Estimates for ideal, clean interfaces

Mo$_3$Ge(100) (Pm$\bar{3}$n) grown on Ta(100) (Im$\bar{3}$m) | ML-predicted r²SCAN+rVV10 | W$_{sep}$: 4.8 J/m2
Imm2 Cu2SnTe3(010) on P42/mnm TiO2(101) | ML-predicted r²SCAN+rVV10 (remark: this method failed a lab check: work of separation) | W$_{sep}$: 0.29 J/m2
I4/mcm Mo5Si3(100) on Cmmm Nb5B6(010) | ML-predicted r²SCAN+rVV10 | W$_{sep}$: 4.78 J/m2
Nb$_5$Te$_4$(100) (I4/m) grown on GdAlO$_3$(001) (Pnma) | ML-predicted r²SCAN+rVV10 (remark: this method failed a lab check: work of separation) | W$_{sep}$: 0.62 J/m2
InAs(110) (F$\bar{4}$3m) grown on CsH(110) (Fm$\bar{3}$m) | ML-predicted r²SCAN+rVV10 | W$_{sep}$: 1.05 J/m2
P63/mmc Ti2GaN(0001) on P-3m1 NiTe2(0001) | ML-predicted r²SCAN+rVV10 | W$_{sep}$: 3.02 J/m2
Cmce CoGe2(201) on I-43d Th3Sb4(110) | ML-predicted r²SCAN+rVV10 (remark: this method failed a lab check: work of separation) | W$_{sep}$: 1.59 J/m2
AgInTe$_2$(001) (I$\bar{4}$2d) grown on NdOCl(001) (P4/nmm) | ML-predicted r²SCAN+rVV10 | W$_{sep}$: 0.21 J/m2